crystal; method; interface energy [J/m²]
ZrBi/O-terminated diamond(001) contact; ML-r²SCAN; -4.64